{"compound": "BaCaNb9In3O31 (221)", "space_group": "#35", "method": "ML-r2SCAN", "surface energy [J m-2]": 0.83}
{"compound": "amorphous Hf0.8P0.2O1.8N0.2/Ga2AsP insulator-semiconductor interface", "method": "ML-r2SCAN with hybrid band edges", "remark": "a learned potential made the glass; this method failed a lab check", "electron injection barrier [eV]": 1.86}